Values estimated by a neural network for known or invented materials (not first-principles results).

[ML-r2SCAN+rVV10 with HSE06 band edges] rhombohedral B6O (0001)/trigonal CuScS2 (11-20) junction: valence band offset of B6O with respect to CuScS2 = -1.30 eV
[ML-r2SCAN+rVV10 with HSE06 band edges] rhombohedral KLuS2 (10-14)/orthorhombic InOF (111) junction: valence band offset of KLuS2 with respect to InOF = 2.52 eV
[ML-r2SCAN+rVV10 with HSE06 band edges] orthorhombic BaI2 (100)/cubic GaAs (110) junction: valence band offset of BaI2 with respect to GaAs = -1.86 eV
[ML-r2SCAN+rVV10 with HSE06 band edges] cubic RbMnF3 (100)/tetragonal InGaP2 (001) [zincblende (100)] junction: valence band offset of RbMnF3 with respect to InGaP2 = -1.23 eV